All values below are estimates from a machine-learned model of what the named method would give, not calculations or measurements. Some random noise has been added.

Entry for iron in an interstitial position adjacent to an aluminum dopant on a boron site (Fe_i–Al_B) in h-BN (P63/mmc): estimated HSE06 binding energy (positive if they attract) (between neutral defects) = 2.1 eV.
Turning to a defect pair of niobium replacing cadmium and a missing tellurium atom (NbCd–VTe) in cubic cadmium telluride, the estimated HSE06 binding energy (positive if they attract) (between neutral defects) amounts to 0.7 eV.
At the estimated r2SCAN level, the relaxed separation energy per unit area for an overlayer of beryllium (0001) on magnesium fluoride (101) (rutile type) with magnesium at a coverage of 0.50 ML at the buried interface (remark: not checked against measurements) is 0.6 J m-2.
Estimated r2SCAN puts the segregation energy (dopant energy at the best interface site minus that inside the semiconductor) for an extra sodium atom between lattice sites at an interface site in the a-In0.9P0.1O1.6/silicon (001) stack (remark: an idealized interface; a learned potential made the glass) at about -3.9 eV.
